## Ba4Rh3H12 (space group Im-3m), (111)-oriented surface
ML-DFT (r2SCAN) results
surface energy: 0.57 J/m2

## Rh(100)/1L SnO contact
ML-r2SCAN+rVV10 with HSE06 band edges results
remark: this method failed a lab check
electron Schottky barrier: 2.08 eV